Predictions of a model fitted to DFT:

Calculations on a film of P63/mmc ZrNi3(10-11) on P4/mmm K2PtCl4(100) with ML-r²SCAN+rVV10 (remark: this method failed a lab check) yield a work of separation of 1.08 J/m².
With ML-r²SCAN+rVV10, we obtain for two-layer CuTe2Cl (remark: this method failed a lab check) a work of separation of 0.329 J/m².
Calculations on largely disordered PtHf/HfO2, interfacial oxygen 4.5 nm⁻² with ML-DFT (r2SCAN) (remark: a learned potential made the glass; this method failed a lab check) yield an effective work function of 3.77 eV.
With ML-r²SCAN+rVV10, we obtain for P4/nmm LaOBr(001) on P21/c LaVO4(010) (remark: this method failed a lab check) a work of separation of 0.42 J/m².
Calculations on the (111) surface of Ba2Ta6O15(SeO3)2 (space group C2/m) (from the bulk band edges) with ML-DFT (r2SCAN) yield an ionization energy of 7.48 eV.
With ML-r²SCAN+rVV10 with HSE06 band edges, we obtain for Fm-3m Na2S(111) on Pm-3m BaSnO3(100) a valence offset (film less substrate) of 0.91 eV.
With ML-r²SCAN, quasi-harmonic to first order, we obtain for SiNi9Mo2As4 (space group R-3m) a mean linear thermal expansion at 300 K by r2SCAN of 11.4 10⁻⁶/K.
With ML-r²SCAN+rVV10 with HSE06 band edges, we obtain for GeS monolayer/IrTe2 (remark: this method failed a lab check) an electron barrier of 1.69 eV.
Calculations on the (103) surface of MgTiIr (space group Imma) with ML-DFT (r2SCAN) yield a work function of 3.82 eV.
With ML-r²SCAN with HSE06 band edges, we obtain for a BaGe/3C-SiC(001) stack (remark: this method failed a lab check) an electron barrier of 0.45 eV.
Calculations on a (001)-oriented RbTiTaO5 surface (space group C2/c) (from the bulk band edges) with ML-hybrid DFT (HSE06) yield an ionization energy of 7.07 eV.
Calculations on Be on B's site in Ca3B2N4 (space group Pnnm) (in the growth that favours it most) with ML-r²SCAN with HSE06 band edges (remark: further charges may be stable) yield a formation energy with Fermi level in mid gap of 1.53 eV.
Calculations on Au3Sn (space group Pmmn) with ML-DFT-PBEsol yield a shear modulus of 18.7 GPa.
With ML-DFT (r2SCAN), we obtain for a dilute Pt solute in Au (space group P63/mmc) a heat of solution from its element of 0.13 eV.
With ML-hybrid DFT (HSE06), we obtain for Li2TaO3 (space group Ama2) an estimated band gap of 1.34 eV.
With ML-DFT (r2SCAN), we obtain for a (213)-oriented BaSn2O2 surface (space group I4/mmm) a surface energy of 0.39 J/m2.
Calculations on Sr4In9Si3As8 (space group P-3m1) with ML-DFT (r2SCAN) yield a bulk modulus of 52 GPa.
With ML-r²SCAN+U, we obtain for Ca2TiO4 (space group Cmce) an energy of formation of -3.42 eV/atom.
With ML-r²SCAN on a learned potential's paths, we obtain for Li migration by the vacancy mechanism in LiCdBO3 (space group P-1) (charge: 2, path: the easiest) a migration barrier of 0.92 eV.
With ML-r²SCAN+rVV10, we obtain for a (101)-oriented InAl2S4 surface (space group Imm2) a surface energy of 0.50 J/m2.
With ML-r²SCAN+rVV10, we obtain for ScAsS (space group Immm) a bulk modulus of 92 GPa.
Calculations on a (0001)-oriented ScTi5 surface (space group P-62m) with ML-DFT (r2SCAN) yield a work function of 4.20 eV.
Calculations on C13H8Cu2N2O5 (space group C2/c) with ML-r²SCAN+rVV10 yield an estimated band gap of 1.40 eV.
With ML-r²SCAN on a learned potential's paths, we obtain for selenium diffusion via vacancies in ordered MnSe0.5S0.5 (space group P-6m2) (ion charge: 1, path: the easiest) a migration barrier of 1.23 eV.